## InPdP [Pnma]
ML-HSE06 hybrid DFT results
predicted band gap: 0.00 eV

## CaPbV2O8 [C2/m], lead interstitial migration, ion charge: 1, path: the easiest
ML-r²SCAN on a learned potential's paths results
migration barrier: 0.80 eV

## K2Rb3Na2Ag8V5O20 [C2]
ML-r²SCAN+rVV10, without spin-orbit coupling, averaged at 300 K, over all directions results
mean hole mass: 1.90 mₑ

## Sc2MoN4 [Cmcm], neutral V_{N} defect, N-rich
ML-r2SCAN meta-GGA results
formation energy: 1.39 eV

## Na2PbSiSe4 [I-42m]
ML-r²SCAN+rVV10 results
hole mass: 0.70 m_e

## Cs3Hf6NiO9 [Pm-3m]
ML-HSE06 hybrid DFT results
predicted band gap: 0.00 eV

## NaTaS6 [Cc], (010) surface plane
ML-r²SCAN+rVV10 results
ionization energy: 5.30 eV

## Au3Sb on Si(001)
ML-r2SCAN meta-GGA results
interface energy: 0.36 J/m²

## VAu2 on c-BN(001)
ML-r²SCAN with HSE06 band edges results
remark: this method failed a lab check
electron barrier: 3.12 eV

## Ti7Be6PbN12 [P3m1], neutral V_{N} defect, N-rich
ML-r2SCAN meta-GGA results
formation energy: 2.74 eV

## amorphous Nb0.35As0.36Se0.29
ML-r²SCAN+rVV10 results
remark: a learned potential made the glass
formation energy: -0.48 eV/atom

## La3ScO6 [R-3], 300 K
ML-r2SCAN meta-GGA results
isotopically pure lattice thermal conductivity: 5.6 W/(m K)

## HfWO4 [I41/amd]
ML-r²SCAN+U results
hole mass: 2.20 m_e

## SrY3Ag4 [P4/mmm], (001) surface
ML-r2SCAN meta-GGA results
work function: 2.41 eV

## Sr4Se3S [Pm-3m]
ML-r²SCAN+rVV10 results
formation energy: -2.41 eV per atom

## Ge/Cd0.625Mg0.375S on Si0.21875Ge0.78125(001)
ML-HSE06 + SOC results
remark: this method failed a lab check
hole barrier from the first layer into the second: 2.22 eV

## Hf3Ge5 [Imm2]
ML-r2SCAN meta-GGA results
plasma frequency: 3.99 eV

## perovskite CaTcO3, O_{i} defect, under the most favorable growth conditions for the defect
ML-r²SCAN with HSE06 band edges results
remark: further charges may be stable
formation energy with Fermi level in mid gap: 2.90 eV

## Li3Mg2Ag3SnS6 [P-1]
ML-HSE06 hybrid DFT results
predicted band gap: 2.02 eV

## BaB3PH9 [Pm]
ML-r2SCAN meta-GGA results
formation energy: -0.36 eV per atom

## Al2SiO5 [C2/m], 300 K
ML-r²SCAN+U results
isotopically pure lattice thermal conductivity: 23.5 W/(m K)

## ErMn7Al12CuSn [Amm2]
ML-r2SCAN meta-GGA results
shear modulus: 70 GPa

## HgScCl3 [R-3]
ML-r²SCAN+rVV10 results
hole mass: 0.78 m_e

## GaMoO4 [I41/a], (110) surface plane
ML-r2SCAN meta-GGA results
ionization energy: 5.69 eV